Output of a DFT surrogate for real and hypothetical materials (not first-principles results):

[ML-r2SCAN] C3A (space group P1, triclinic): formation energy from the elements = -3.2 eV per atom
[ML-r2SCAN] C₁₆Nb₁₅Tc (space group Im3̄m, cubic): formation energy from the elements = -0.6 eV per atom